AcPrCoN2 (space group Pnma); ML-DFT-r2SCAN; bulk modulus: 109 GPa
RbSb(SO4)F2 (space group Pna21); ML-DFT-r2SCAN; mean linear CTE at room temperature: 24.7 10⁻⁶/K
K2CdGeN2 (space group P3m1); ML-DFT-r2SCAN; formation energy per atom: -0.13 eV/atom
Y2In on InAlP2(001); ML-r2SCAN with HSE06 band edges (remark: this method failed a lab check); electron injection barrier: 0.72 eV
monolayer WSi2N4 supported on Ta2Se; ML-r2SCAN+rVV10 with HSE06 band edges (remark: this method failed a lab check); electron injection barrier: 0.84 eV
Tl3Al/a-HfO2, interfacial oxygen 2 nm⁻²; ML-DFT-r2SCAN (remark: a learned potential made the glass); ideal work of separation with unrelaxed surfaces: 1.91 J/m2
Ba2Sr2CaHf2MoO12 (space group P-1); ML-DFT-r2SCAN; average LTC at room temperature excluding isotope scattering, from r2SCAN Boltzmann transport calculations: 1.77 W m-1 K-1
Si/a-GaScO3 interface; ML-r2SCAN with hybrid band edges (remark: a learned potential made the glass; this method failed a lab check); electron injection barrier: 0.72 eV
cubic BaMoO3 (100) on tetragonal CuAlS2 (110); ML-r2SCAN+rVV10 with HSE06 band edges (remark: this method failed a lab check); electron injection barrier: 1.52 eV
V7Ni8Mo2Ru3 (space group P4/mmm); ML-DFT-r2SCAN; shear modulus of elasticity: 104 GPa
C12H9ClB4Te (space group C2/c); ML-r2SCAN+rVV10; electron effective mass: 2.8 m₀
(110)-oriented Ag24In7NS32 surface (space group Cm); ML-DFT-r2SCAN; surface formation energy: 0.27 J/m2